Estimates, from a fitted model

# ML-estimated highest optical phonon frequency [THz]; ML-estimated volume per atom [Å^3]; ML-estimated enthalpy of formation [eV/atom]
Ca2GaIN2: 21.4 19.93 -1.2
Mg2CuO2Cl2 (I4/mmm): 20.2 14.44 -2.1
K2PbBr4: 4.18 35.4 -1.5
CrSnNbO6: 25.1 11.15 -2.4
Rb5TaO5 (C2/c): 20.0 21.7 -2.2
Br6PtRb2: 7.14 31.6 -1.2
La4Y2O9 (#55): 17.3 16.32 -3.8
PdTe2Cl: 7.23 25.2 -0.41
LaCu0.5Ag0.5Sb2: 4.78 25.6 -0.80
CeSi6: 14.4 18.79 -0.26
YSb2: 5.24 27.0 -0.9
Ba2SrWO6 (#87): 24.5 15.72 -3.0
CaMnTi2S6: 11.6 19.94 -1.6
K0.97Ca0.03Zn0.01Cd0.02FeS1.98: 12.1 24.9 -1.0
Tb0.86La0.14RhIn5: 5.91 22.8 -0.52
LiH2P3O9: 63.0 11.24 -2.2
Sc2CdGa4S10: 12.7 21.5 -1.3
GeO3: 31.5 14.02 -1.1
LaV0.4Mn0.6O3.15: 21.2 12.75 -3.1
Ag2SrGeTe4: 6.55 30.2 -0.55
Na6TlAs4: 6.91 24.8 -0.46
TlCuO: 15.9 18.45 -0.59
Si0.948Al0.0576Ga0.0064O2H0.018: 37.3 13.17 -3.1
Ti2Cd2PtSe7: 8.67 23.2 -0.9
Ba3As2Te6: 6.25 36.4 -1.1
NaSe3: 7.43 26.6 -0.48
BrCl5: 14.5 28.7 -0.14
YCdO3: 18.5 14.25 -2.6
Sc2.28Co0.72Br4: 8.71 25.5 -1.6
CuSe2I: 6.54 27.4 -0.19